Estimates, from a fitted model

For each compound: ML-estimated elastic constant C11 [GPa]; ML-estimated atomic volume [Å³]; ML-estimated formation enthalpy [eV/atom]; ML-estimated Debye temperature [kelvin]; ML-estimated melting point [K]
Pt₃Ge 280, 14.82, -0.40, 237, 1450
Os₀.₈₃Ir₀.₁₇ 722, 13.97, -0.04, 457, 3033
Ce₃Fe₂₉Pb₄B₁₀ 250, 12.23, -0.18, 387, 1531
Al₂OF₄ 220, 10.06, -3.81, 690, 1368
H₂₁WC₁₂N₁₃ 18, 9.97, 0.06, 287, 450
P6₃/m Ir₃N₄ 518, 10.47, 0.24, 424, 1577
MnSn₀.₉₂Al₀.₀₈ 120, 17.88, -0.09, 310, 1139
NbGe 300, 16.62, -0.48, 417, 1976
BiSb 80, 33.1, -0.03, 154, 687
Cr₀.₈Pt₅.₂Mg 300, 14.78, -0.43, 293, 1768
TlCuF₃ 72, 14.55, -1.86, 235, 893
Al₁.₆₄Pt₂.₃₆ 310, 14.62, -0.95, 300, 1706
Mn6Co6Sn2Ge7 210, 14.04, -0.21, 362, 1217
PdClF 80, 17.89, -1.09, 205, 765
BeOs₂ 537, 12.03, -0.14, 429, 2545
Zn₀.₃Cd₀.₇S 90, 23.4, -0.84, 246, 1590
RbKI2 25, 47.0, -1.70, 115, 861
Ce₄Hf₃O₁₂ 300, 13.73, -3.90, 410, 2678
Na₄H₃Cl₃O₁₁ 45, 12.81, -0.89, 332, 545
Ti₀.₉₂V₀.₀₈ 150, 17.26, -0.01, 344, 1600
BPt2Ir 400, 12.71, -0.17, 260, 1611
ZrCr₂In₂ 150, 18.51, -0.15, 288, 1477
Hg(NbS₃)₂ 72, 20.8, -0.82, 224, 1312
NdGaB₄ 360, 11.27, -0.52, 645, 2282